Surrogate-model predictions

{"compound": "aluminum nitride AlN", "system": "Ti–C defect pair (Ti_Al–C_i)", "method": "ML-predicted DFT-HSE06", "remark": "shallow levels aren't counted", "(2+/1+) thermodynamic transition level above the valence band edge [eV]": 1.39}
{"compound": "magnesium oxide MgO", "system": "Li–Sr defect pair (Li_Mg–Sr_Mg)", "method": "ML-DFT-HSE06", "remark": "shallow levels aren't counted", "(1+/0) thermodynamic transition level above the valence band edge [eV]": 0.45}
{"compound": "orthorhombic hafnium oxide HfO2", "space_group": "No. 29", "system": "Mg–O defect pair (Mg_Hf–O_i)", "method": "surrogate DFT-HSE06", "remark": "shallow levels aren't counted", "(1+/0) thermodynamic transition level above the valence band edge [eV]": 0.95}
{"compound": "monoclinic ZrO2", "space_group": "P21/c", "system": "Al on Zr's site next to interstitial Ni", "method": "ML-predicted DFT-HSE06", "remark": "shallow levels aren't counted", "(0/1-) thermodynamic transition level above the valence band edge [eV]": 3.52}
{"compound": "gallium nitride GaN", "system": "P–W defect pair (P_N–W_Ga)", "method": "ML-estimated DFT-HSE06", "remark": "shallow levels aren't counted", "(3+/2+) thermodynamic transition level above the valence band edge [eV]": 1.16}
{"compound": "beta-Si3N4", "system": "Al–Ca defect pair (Al_Si–Ca_Si)", "method": "estimated DFT-HSE06", "remark": "shallow levels aren't counted", "(2-/3-) thermodynamic transition level above the valence band edge [eV]": 2.79}
{"compound": "zinc-blende SiGe", "system": "Al–B defect pair (Al_Ge–B_Si), atomically ordered alloy", "method": "surrogate DFT-HSE06", "remark": "shallow levels aren't counted", "(0/2-) thermodynamic transition level above the valence band edge [eV]": 0.17}
{"compound": "beta-Ga2O3", "system": "Sb–C defect pair (Sb_Ga–C_i)", "method": "ML-estimated DFT-HSE06", "remark": "shallow levels aren't counted", "(4+/3+) thermodynamic transition level above the valence band edge [eV]": 1.79}